Values estimated by a neural network for materials that may not exist (not simulated directly)

1. TlCe2FeO5 in I-4, (114) surface: ML-r²SCAN+U surface energy 0.76 J/m²
2. LiZn(SnO3)(OH) in Pmn2_1, orthorhombic, Zn-on-Li antisite defect (Zn_Li), in the growth that favours it most: ML-r²SCAN with HSE06 band edges (remark: further charges may be stable) formation energy with Fermi level in mid gap -0.38 eV